Surrogate-model predictions

ML-hybrid DFT (HSE06) predicts that oxygen-site chlorine complexed with oxygen-site carbon in bixbyite indium(III) oxide (Ia$\bar{3}$) (remark: shallow levels aren't counted) has a (+7/+5) charge transition level above the VBM of 1 eV.

ML-estimated hybrid DFT (HSE06) gives a sodium interstitial defect complexed with a copper interstitial defect in Si (silicon) (remark: shallow levels aren't counted) a (+1/0) charge transition level above the VBM of 0.95 eV.

ML-hybrid DFT (HSE06) predicts that Sc on Al's site next to Ti on La's site in rhombohedral LaAlO3 (R-3c) (remark: shallow levels aren't counted) has a (+1/0) charge transition level above the VBM of 3.2 eV.

ML-estimated hybrid DFT (HSE06) predicts that a cobalt interstitial defect complexed with oxygen-site chlorine in theta-aluminum oxide (remark: shallow levels aren't counted) has a (+1/0) charge transition level above the VBM of 5.23 eV.

estimated hybrid DFT (HSE06) gives hafnium-site zirconium complexed with hafnium-site rhenium in monoclinic hafnia (P2$_1$/c) (remark: shallow levels aren't counted) a (0/-1) charge transition level above the VBM of 4.83 eV.

estimated hybrid DFT (HSE06) gives Li on Al's site next to interstitial Fe in wurtzite AlN (P63mc) (remark: shallow levels aren't counted) a (0/-1) charge transition level above the VBM of 2.63 eV.

ML-predicted hybrid DFT (HSE06) predicts that a chromium interstitial defect complexed with a chlorine interstitial defect in monoclinic zirconium dioxide (P2$_1$/c) (remark: shallow levels aren't counted) has a (0/-1) charge transition level above the VBM of 4.14 eV.

ML-hybrid DFT (HSE06) predicts that interstitial oxygen complexed with gallium-site molybdenum in beta-gallium(III) oxide (C2/m) (remark: shallow levels aren't counted) has a (+3/+2) charge transition level above the VBM of 1.15 eV.

ML-estimated hybrid DFT (HSE06) predicts that the nitrogen vacancy complexed with silicon-site lutetium in β-silicon nitride (P6$_3$/m) (remark: shallow levels aren't counted) has a (-2/-3) charge transition level above the VBM of 5.71 eV.

estimated hybrid DFT (HSE06) gives a silicon antisite on the hafnium site complexed with hafnium-site beryllium in zircon-type hafnium orthosilicate (remark: shallow levels aren't counted) a (0/-1) charge transition level above the VBM of 1.49 eV.

surrogate hybrid DFT (HSE06) predicts that silicon-site yttrium complexed with oxygen-site nitrogen in alpha-quartz silicon dioxide (remark: shallow levels aren't counted) has a (0/-1) charge transition level above the VBM of 3.54 eV.